formula  space group  method  predicted bandgap energy [eV]
RaLaInS4  P2_1/m, No. 11  ML-HSE06 hybrid DFT  2.68
BaBON  R3m  ML-HSE06 hybrid DFT  3.88
sodium nitride  Pm-3n, No. 223  ML-HSE06 hybrid DFT  0.56
Y4AlInGa6  P-1  ML-HSE06 hybrid DFT  0.00
Sr3MgW2O9  P-3m1, No. 164  ML-HSE06 hybrid DFT  0.40
SrBa3Sn2  Pmc21  ML-HSE06 hybrid DFT  0.36
Sr3YFe8(PO4)8  P3, No. 143  ML-PBE0  2.95
SbOI3  P-4m2, No. 115  ML-HSE06 hybrid DFT  0.83
Cs4Hg3F10  I4/mmm, No. 139  ML-HSE06 hybrid DFT  2.82
C15H14FeO4  P4/mmm, No. 123  ML-HSE06 hybrid DFT  3.77
KAlP4O12  C2/c  ML-HSE06 hybrid DFT  7.61
Na3Co(CO3)2Cl  Fd-3, No. 203  ML-HSE06 hybrid DFT  4.71